Machine-learning estimates, not calculations

Calculations on aluminum(110) [Fm-3m] grown on zirconium digermanide (010) [Cmcm] with surrogate r2SCAN+rVV10 yield a work of separation of 2.4 J/m². Calculations on Im-3 CoSb3(110) on Pm-3m Na3OCl(110) with surrogate r2SCAN+rVV10 yield a work of separation of 1.2 J/m². With surrogate r2SCAN+rVV10, we obtain for P42/mnm ZnF2(110) on F-43m CdSe(110) a work of separation of 0.4 J/m². With surrogate r2SCAN+rVV10, we obtain for P42/n Nb3Si(100) on Pnma MoGe2(101) a work of separation of 3.6 J/m².